formula  space group  functional  ρ(300 K) [μΩ cm]
Hf12Zn3PbN5  Cm  ML-r2SCAN  68
Sc₂WB₆  R-3m, No. 166  ML-r2SCAN  11.5
Na2Pd2V  C2/c  ML-r2SCAN  51
Mn₂Ni₃Ga  C2/m, No. 12  ML-PBEsol  18.6
Ti₄SnGeC₂  P-6m2, No. 187  ML-PBEsol  15.1
Ni7Zn2Mn3  Fmmm  ML-PBEsol  10.1
ScTi2VCu8  Fmmm  ML-r2SCAN  42.5
TiW₇  P1, No. 1  ML-r2SCAN  6.2
La₃Sn₇  Cmmm, No. 65  ML-r2SCAN  68
GdInO₂  P-1, No. 2  ML-PBEsol  32.3
La3AlCo2Si5  Imm2  ML-r2SCAN  80
BeSnBi₅Pt₃  P-3m1, No. 164  ML-r2SCAN  36.9